Output of a DFT surrogate

Calculations on Hf2LiAg (P4/mmm) with ML-r²SCAN yield a net magnetic moment μ of 0.001 μB/atom.